Machine-learning estimates, not calculations

Within ML-DFT-r2SCAN, nitrogen diffusing interstitially in rock-salt magnesia (neutral charge state) is found to have a migration barrier of 1.56 eV.
Within ML-estimated DFT-r2SCAN, vacancy-mediated manganese diffusion on the yttrium sublattice in rhombohedral yttrium oxide fluoride (4- charge state) is found to have a migration barrier of 2.69 eV.
Beryllium diffusing interstitially in diamond-cubic carbon (2+ charge state) was studied in ML-predicted DFT-r2SCAN, where its migration barrier equals 1.35 eV.
Within surrogate DFT-HSE06, vacancy-mediated arsenic diffusion on the carbon sublattice in 4H-carborundum (2- charge state) is found to have a migration barrier of 3.5 eV.
Within ML-predicted DFT-r2SCAN, gallium diffusing interstitially in bulk 2H-tungsten(IV) selenide (1- charge state) is found to have a migration barrier of 1.28 eV.
Within ML-DFT-HSE06, Ba migration by the interstitial mechanism in SnO2 [P42/mnm] (rutile, charge +2) is found to have a migration barrier of 1.35 eV.
Within ML-DFT-HSE06, Au migration by the interstitial mechanism in LaAlO3 [R-3c] (rhombohedral, charge -1) is found to have a migration barrier of 1.12 eV.
Iron diffusing interstitially in bixbyite indium sesquioxide (1+ charge state) was studied in ML-predicted DFT-r2SCAN, where its migration barrier equals 0.64 eV.